- tetragonal C8 K6 Ni1 [I4/mmm, #139]: ML-r²SCAN+rVV10 predicted E_g^dir 1.70 eV
- BiMg2YO6 [R3], at 300 K: ML-r²SCAN percentage contribution of tunneling to thermal conductivity 3.3